Surrogate-model predictions for known or invented materials (not simulated directly)

triclinic Na2Sr7Cd7Hg7OsF49 [P-1, no. 2] by ML-r2SCAN+rVV10 -> energy of formation -2.7 eV/atom
barium hexafluorogermanate (01-12) with a strontium(0001) overlayer by ML-r2SCAN+rVV10 with HSE06 band edges (remark: this method failed a lab check) -> electron barrier 0.8 eV
amorphous Ta50Si27Hf23 oxide by ML-r2SCAN+rVV10 (remark: a learned potential made the glass) -> density 6.4 g/cm³
monoclinic CaHfSiO5 [C2/c, no. 15], missing O atom by ML-HSE06 (remark: further charges may be stable) -> transition level above valence band (0/-1) 6.1 eV
orthorhombic MgSc6O3N4 [F222, no. 22] by ML-r2SCAN -> energy of formation -2.6 eV/atom
orthorhombic LaC10Zn2 [Fmmm, no. 69] by ML-r2SCAN -> bulk modulus 137 GPa
cadmium diphosphide (100) with a hafnium(10-11) overlayer by ML-r2SCAN+rVV10 with HSE06 band edges (remark: this method failed a lab check) -> electron barrier 0.9 eV
R-3c Al2O3(01-12) on Pmna PdP2O6(010) by ML-r2SCAN+rVV10 (remark: this method failed a lab check) -> work of separation 0.6 J/m²
tetragonal Ag2LuBO4 [I-4, no. 82] by ML-r2SCAN -> static permittivity 15
Sn3Mo on amorphous Al2O3 by ML-r2SCAN (remark: a learned potential made the glass) -> unrelaxed work of separation 0.4 J/m²
monoclinic LaBi3Se6 [P21/m, no. 11], Bi diffusion via vacancies, ion charge: 1, path: the easiest by ML-r2SCAN+rVV10 on a learned potential's paths -> migration barrier 1.1 eV
palladium disulfide monolayer/titanium ditelluride by ML-r2SCAN+rVV10 with HSE06 band edges (remark: this method failed a lab check) -> electron barrier 1.0 eV
P63/mmc C(0001) on I41/amd YPO4(100) by ML-r2SCAN+rVV10 (remark: this method failed a lab check) -> work of separation 0.3 J/m²
BaSr4Au2O8 [I4/mmm], (100) surface, from the bulk band edges by ML-HSE06 -> ionization energy 4.4 eV
gallium telluride monolayer/antimony(0001) by ML-r2SCAN+rVV10 -> unrelaxed work of separation 0.2 J/m²
monoclinic Y2ZnGeO6 [C2/c, no. 15], Ge interstitial migration, ion charge: 3, path: the easiest by ML-HSE06 on a learned potential's paths -> migration barrier 0.8 eV